ML-r2SCAN gives BeAl$_2$Se$_4$ (Pmn2$_1$) a r2SCAN electronic dielectric constant of 5.5.
ML-HSE06 gives Li2MoW2O8 (P-1) a clamped-ion dielectric permittivity ε(∞) of 5.8.
ML-r2SCAN predicts that Rb$_3$TaS$_4$ (I$\bar{4}$3m) has a r2SCAN electronic dielectric constant of 3.4.
ML-HSE06 predicts that Sr$_3$Mg$_2$NiF$_{12}$ (C2/m) has a clamped-ion dielectric permittivity ε(∞) of 2.1.
ML-r²SCAN and HSE06 gives NiCe$_2$ZnS$_5$ (P2$_1$2$_1$2) a clamped-ion dielectric permittivity ε(∞) of 7.7.
ML-r²SCANh predicts that Sc3Co3W4O16 (R3m) has a clamped-ion dielectric permittivity ε(∞) of 5.6.
ML-HSE06 predicts that GaAlSeP (P3m1) has a clamped-ion dielectric permittivity ε(∞) of 6.9.
ML-HSE06 gives AgN3S6 (P2/c, monoclinic) a clamped-ion dielectric permittivity ε(∞) of 5.1.